Machine-learning estimates, not calculations

According to ML-HSE06, silver in place of one gallium atom paired with an extra, interstitial carbon atom in hexagonal GaN has a pair binding energy at total charge -2 of 0.76 eV.

At the ML-predicted HSE06 level, P on Si's site next to Zn on Si's site in beta-Si3N4 in P63/m shows a pair binding energy at total charge -5 of -2.04 eV.

According to surrogate HSE06, a nearest-neighbor pair of a F_O substitution and a carbon atom occupying a hafnium site in monoclinic HfO2 in P21/c has a binding energy when E_F lies at the conduction band's bottom of 2.39 eV.

According to surrogate HSE06, the 1NN complex of the Ag-on-Ge substitution with substitutional Al on the Ge site in rutile GeO2 has a binding energy for Ag_Ge(+1) + Al_Ge(0) → Ag_Ge–Al_Ge(+1) of 0.66 eV.